Learned estimates of DFT results for known or invented materials (not simulated directly):

La3Mo3ClO12F2 (space group P21/c) by ML-r2SCAN meta-GGA => valence-band separation E_v1 − E_v2 0.000 eV
CaAg2Se2 (space group R-3c) by ML-r²SCAN+rVV10 and r²SCAN => wavenumber of the highest-lying longitudinal polar phonon 237 cm^-1
AlHf₄N₅ (space group P3m1, No. 156) by ML-r2SCAN meta-GGA => elastic modulus c11 460 GPa
DyFe₂B₂C (space group I4/mmm, No. 139) by ML-r2SCAN meta-GGA => volume-normalized absorption cross section of a small nanosphere in water (700–1350 nm) 4.97 μm²/μm³
C₂₆H₁₆NiP₄Pd₄ (space group P-1, No. 2) by ML-r²SCAN+rVV10 shifted to the HSE06 gap => long-wavelength limit of the optical refractive index n_∞ 2.25
Ho₂Si₂Al₃ (space group C2/m, No. 12) by ML-r2SCAN meta-GGA => elastic modulus c33 180 GPa
GaW4Mo5 (space group P4/mmm) by ML-r2SCAN meta-GGA => resistivity–mean free path product along the best axis 10.3 ×10⁻¹⁶ Ω m²
Pd₆CuSn₂ (space group P4₂/mnm, No. 136) by ML-r2SCAN meta-GGA => Im ε_inter at ħω = 5 eV 6.28
Ni₂RuZn (space group P4/mmm, No. 123) by ML-r2SCAN meta-GGA => R at λ = 650 nm 68.9 %
CaPdAs (space group P-62m, No. 189) by ML-r2SCAN meta-GGA => elastic modulus c44 42.9 GPa
Al₂V₂CdInF₁₅ (space group P-1, No. 2) by ML-HSE06 hybrid DFT => electronic polarizability 19.4 Å³ per formula unit
YAgSi₂ (space group P4/nmm, No. 129) by ML-r²SCAN+rVV10 => elastic modulus c13 66 GPa